La0.95Sc0.05N0.94 (No. 225) (room temperature) — ML-estimated static dielectric constant: 154
Sr4PrBi6B3O19 (room temperature) — ML-estimated static dielectric constant: 24.6
Sr2Li2V4Co3O16 (room temperature) — ML-estimated static dielectric constant: 11.2
SrNdGaO4 (room temperature) — ML-estimated static dielectric constant: 28.1